Estimates, from a fitted model

Columns: ML-estimated energy gap [electron volts]; ML-estimated mean atomic volume [Å³ per atom]; ML-estimated Debye temperature Θ_D [K]; ML-estimated high-frequency dielectric constant; ML-estimated coefficient of linear thermal expansion [10⁻⁶/K]
Ba5Co5BrO13 | 1.59, 14.7, 320, 4.5, 14.0
Ca0.1Zn0.9Rh2O4 | 2.08, 11.1, 420, 6.3, 6.5
SnPb2O4 | 2.65, 16.4, 240, 5.1, 11.5
Ba4CuP2Br4 | 1.69, 32, 190, 4.9, 19.3
ZnIn0.02S0.98 | 3.57, 19.9, 340, 5.1, 6.7
Se0.96S0.04 | 1.92, 28, 150, 8, 32.1
Cs2H4OsO6 | 1.48, 15.1, 180, 3.1, 25.3
RbZrCuO3 | 2.97, 16.8, 320, 3.8, 11.6
AgZn1.95Co0.05InTe4 | 1.27, 30, 190, 8, 8.1
Cu1.75Zn0.25O | 2.02, 12.8, 220, 6.7, 4.6
CsSe2Cl5 | 2.58, 31, 130, 3.6, 39.6
LiCdSb | 0.62, 24, 240, 13, 18.5
CsAlTe2 | 2.76, 40, 110, 4.5, 28.4
Mg9Zn3BN9 | 2.63, 12.7, 530, 4.3, 10.3
SrPd(IO3)4 | 1.91, 15.9, 230, 4.0, 23.9
CdVHS3 | 1.58, 18.3, 260, 6.4, 10.0
NaNb3(BiO3)4 | 3.05, 13.7, 320, 5.9, 10.1
SnS0.97I0.03 | 1.17, 25, 220, 13, 15.7
CsTa3S2O12 | 3.94, 15.2, 320, 3.7, 9.8
CsGaO2 | 4.92, 18.3, 290, 3.1, 14.5
LiBi(PS3)2 | 1.94, 22, 230, 6.9, 15.7
Rb2KYI6 | 3.70, 46, 110, 3.2, 34.9
PbS0.8Se0.2 | 0.36, 27, 180, 19, 20.8
EuV4ZnGeO14 | 2.45, 13.8, 400, 4.0, 4.6
Rb2CaI4O4 | 2.98, 29, 150, 3.5, 30.9
KF2 | 3.19, 16.6, 240, 2.1, 34.2
LaTl0.3Cu0.1Te2 | 0.68, 32, 180, 11, 15.4
PIO | 2.88, 26, 160, 4.6, 24.1
SrLi2Sn2S6 | 2.71, 23, 260, 5.1, 13.8
Cs3Sb1.5Bi0.5Cl9 | 2.82, 33, 150, 3.6, 34.1
Pt0.98Pd0.02N2 | 1.55, 9.3, 520, 17, 4.4
Ag3Sb0.1As0.9S3 | 2.05, 21, 140, 7.4, 17.3